1. La₃In/InP (100): ML-r²SCAN energy per unit interface area -2.36 J/m²
2. non-crystalline B₀.₃₂K₀.₂₈Al₀.₂₂Si₀.₁₈O₁.₃₁: ML-r2SCAN+rVV10 (remark: a learned potential made the glass) density 2.18 g/cm3